Task: estimate the ML-r2SCAN meta-GGA result for Tm2Mo2C3 in C2/m.
Answer: width of the photon-energy range with hyperbolic dispersion 0.000 eV

Q: What does ML-r2SCAN meta-GGA give for SrPu2Pd2 in C2/m?
A: The width of the photon-energy range with hyperbolic dispersion is 0.000 eV.

Q: What does ML-r2SCAN meta-GGA give for Sr2Ru2Zn3Ga in Cm?
A: The width of the photon-energy range with hyperbolic dispersion is 0.000 eV.

Task: estimate the ML-r2SCAN meta-GGA result for Lu7Pt3 in P63mc.
Answer: width of the photon-energy range with hyperbolic dispersion 0.000 eV

Q: What does ML-r2SCAN meta-GGA give for Ba5Pd4Au in P4/mmm?
A: The width of the photon-energy range with hyperbolic dispersion is 0.000 eV.

Task: estimate the ML-r2SCAN meta-GGA result for La2PdPt4Mg3 in P-4m2.
Answer: width of the photon-energy range with hyperbolic dispersion 0.000 eV

Q: What does ML-r2SCAN meta-GGA give for Zr4AuGaC2 in P-6m2?
A: The width of the photon-energy range with hyperbolic dispersion is 0.000 eV.

Q: What does ML-r2SCAN meta-GGA give for Sc2Nb4GaSi in P-3m1?
A: The width of the photon-energy range with hyperbolic dispersion is 0.000 eV.

Task: estimate the ML-r2SCAN+rVV10 result for Rb9Lu6Te14S3 in C2/m.
Answer: width of the photon-energy range with hyperbolic dispersion 1.055 eV

Q: What does ML-r2SCAN meta-GGA give for Cu3Pt2Zn3 in Immm?
A: The width of the photon-energy range with hyperbolic dispersion is 0.000 eV.

Q: What does ML-r2SCAN meta-GGA give for YMg5Ni2 in Immm?
A: The width of the photon-energy range with hyperbolic dispersion is 0.000 eV.

Q: What does ML-r2SCAN meta-GGA give for Sc4RuCo2 in R-3m?
A: The width of the photon-energy range with hyperbolic dispersion is 0.000 eV.

Task: estimate the ML-r2SCAN meta-GGA result for VNi4Zn in C2/m.
Answer: width of the photon-energy range with hyperbolic dispersion 0.000 eV

Q: What does ML-r2SCAN meta-GGA give for Y4Al12GaPdAu2 in P4mm?
A: The width of the photon-energy range with hyperbolic dispersion is 0.000 eV.

Task: estimate the ML-r2SCAN meta-GGA result for Pt3Si4 in C2/m.
Answer: width of the photon-energy range with hyperbolic dispersion 0.000 eV

Task: estimate the ML-r2SCAN meta-GGA result for Sr3CaMg4 in P4/mmm.
Answer: width of the photon-energy range with hyperbolic dispersion 0.000 eV

Q: What does ML-r2SCAN meta-GGA give for CrNbB3 in Cmcm?
A: The width of the photon-energy range with hyperbolic dispersion is 0.000 eV.

Q: What does ML-r2SCAN meta-GGA give for CaAu3Ga2 in P63/mmc?
A: The width of the photon-energy range with hyperbolic dispersion is 0.000 eV.

Task: estimate the ML-r2SCAN meta-GGA result for Sc5ZnNi7Ru6Pt5 in I4/mmm.
Answer: width of the photon-energy range with hyperbolic dispersion 0.000 eV

Q: What does ML-r2SCAN meta-GGA give for Pd8Al2Bi in Cm?
A: The width of the photon-energy range with hyperbolic dispersion is 0.000 eV.

Q: What does ML-r2SCAN meta-GGA give for Ga2Co2Ni2AuAl in P-4m2?
A: The width of the photon-energy range with hyperbolic dispersion is 0.000 eV.

Task: estimate the ML-r2SCAN+rVV10 result for Sr2InRuSi2 in P-4m2.
Answer: width of the photon-energy range with hyperbolic dispersion 0.001 eV

Q: What does ML-r2SCAN meta-GGA give for Sc2Mn3TlGe3 in P2?
A: The width of the photon-energy range with hyperbolic dispersion is 0.000 eV.

Task: estimate the ML-r2SCAN+rVV10 result for RhCuGa2 in P4222.
Answer: width of the photon-energy range with hyperbolic dispersion 0.000 eV